Machine-learning estimates, not calculations

## monoclinic HfO2, (N_i–Li_i) defect complex
ML-predicted hybrid DFT (HSE06) results
binding energy (positive if they attract) (Fermi level at the host's own trapped hole's level): -0.15 eV

## wurtzite GaN (P6_3mc), (Ga_i–V_N) defect complex
ML-predicted hybrid DFT (HSE06) results
binding energy (positive if they attract) (Fermi level at the valence band's top): -0.69 eV

## monoclinic ZrO2 (P2_1/c), (Hf_Zr–Be_Zr) defect complex
surrogate hybrid DFT (HSE06) results
binding energy (positive if they attract) (between neutral defects): 0.09 eV

## α-Ge, (Zn_Ge–Zn_Ge) defect complex
surrogate hybrid DFT (HSE06) results
binding energy (positive if they attract) (Zn_Ge(-2) + Zn_Ge(-2) + h⁺ → Zn_Ge–Zn_Ge(-3)): -0.75 eV

## diamond (C), (Ge_C–Ag_C) defect complex
ML-predicted hybrid DFT (HSE06) results
binding energy (positive if they attract) (Fermi level at the conduction band's bottom): -1.25 eV

## beta-Si3N4 (P6_3/m), (C_i–Sb_Si) defect complex
ML-predicted hybrid DFT (HSE06) results
binding energy (positive if they attract) (Sb_Si(+1) + C_i(0) → Sb_Si–C_i(+1)): 0.46 eV

## ZB InP, (Sc_In–Ga_P) defect complex
estimated hybrid DFT (HSE06) results
binding energy (positive if they attract) (Fermi level at the valence band's top): 0.2 eV

## α-Al2O3 (R-3c), Mo on Al's site next to Si on Al's site
ML-estimated hybrid DFT (HSE06) results
binding energy (positive if they attract) (Fermi level at mid-gap): -0.22 eV

## α-quartz SiO2, (P_Si–Ge_Si) defect complex
estimated hybrid DFT (HSE06) results
binding energy (positive if they attract) (Ge_Si(0) + P_Si(-1) → Ge_Si–P_Si(-1)): 1.11 eV

## zinc-blende ZnS, (Zr_Zn–Na_Zn) defect complex
estimated hybrid DFT (HSE06) results
binding energy (positive if they attract) (between neutral defects): 2.83 eV

## CaF2 (Fm-3m), (Ga_Ca–C_F) defect complex
ML-hybrid DFT (HSE06) results
binding energy (positive if they attract) (C_F(-1) + Ga_Ca(+1) → C_F–Ga_Ca(0)): 2.71 eV

## diamond cubic Si (Fd-3m), (Mn_i–La_Si) defect complex
ML-predicted hybrid DFT (HSE06) results
binding energy (positive if they attract) (Fermi level at mid-gap): 1.23 eV

## 4H-SiC, (Cu_i–P_Si) defect complex
estimated hybrid DFT (HSE06) results
binding energy (positive if they attract) (Fermi level at the valence band's top): -0.42 eV

## 2H-AlN, (P_N–Ga_Al) defect complex
ML-predicted hybrid DFT (HSE06) results
binding energy (positive if they attract) (Ga_Al(0) + P_N(+3) → Ga_Al–P_N(+3)): 0.43 eV

## cubic BAs (F-43m), Hf on B's site next to Zr on B's site
ML-estimated hybrid DFT (HSE06) results
binding energy (positive if they attract) (Hf_B(+1) + Zr_B(+1) + e⁻ → Hf_B–Zr_B(+1)): -0.15 eV

## zinc-blende ZnSe (F-43m), (Ta_Zn–Ga_Zn) defect complex
ML-hybrid DFT (HSE06) results
binding energy (positive if they attract) (Fermi level at the conduction band's bottom): 0.49 eV